Values estimated by a neural network for materials that may not exist (not simulated directly):

Task: estimate the ML-r²SCAN result for Pu$_{2}$Zn$_{17}$ (R-3m, no. 166).
Answer: ΔH$_{f}$ -0.22 eV/atom

Q: What does ML-r2SCAN+rVV10 with HSE06 band edges give for the NdPdBi(110)/monoclinic ZrO$_{2}$(11-1) interface (remark: 4f levels left out)?
A: The ΔE$_{v}$ (NdPdBi relative to ZrO$_{2}$) is 4.32 eV.

Q: What does ML-HSE06 give for the $\mathrm{Sn_{i}}$ defect in S$_{2}$Sn (P-3m1, no. 164) (remark: further charges may be stable)?
A: The (+1/0) CTL above the VBM is 1.93 eV.

Task: estimate the ML-r2SCAN+rVV10 result for PrMg(100) on a PtTe$_{2}$(0001) substrate (remark: this method failed a lab check).
Answer: work of separation 1.96 J m⁻²

Task: estimate the ML-r2SCAN+rVV10 with HSE06 band edges result for the $\mathrm{Br_{Te}}$ defect in stannite-type CdCu$_{2}$SnTe$_{4}$ (optimal growth conditions for forming the defect) (remark: further charges may be stable).
Answer: defect formation energy E^f for a mid-gap Fermi level 0.89 eV

Task: estimate the ML-r2SCAN+rVV10 result for glassy Si-Hf-O-N (cation ratio Si:Hf = 84:16, N/(N+O) = 0.5) (remark: a learned potential made the glass).
Answer: Young's modulus E 153 GPa

Q: What does ML-r2SCAN+D3 give for glassy As–Te–Se–S (9 at.% As, 3 at.% Te, 82 at.% Se and 6 at.% S) (remark: a learned potential made the glass)?
A: The formation energy per atom is 0.07 eV/atom.

Task: estimate the ML-r2SCAN+rVV10 result for glassy Sb–Te–Se (17 at.% Sb, 18 at.% Te and 65 at.% Se) (remark: a learned potential made the glass).
Answer: ρ 5.02 g/cm³